Machine-learning estimates, not calculations

## C (space group Fd-3m), Ge on C's site next to interstitial N
estimated HSE06 hybrid DFT results
binding energy of the complex (energy cost of separating the pair) for Ge(C)^{×} + N(i)^{×} -> (Ge(C)–N(i))^{×}: 0.1 eV

## θ-Al2O3, pair made of Mg on the Al site and P on the O site
ML-estimated HSE06 hybrid DFT results
binding energy of the complex (energy cost of separating the pair) for Mg(Al)^{×} + P(O)^{•••} -> (Mg(Al)–P(O))^{•••}: 2.9 eV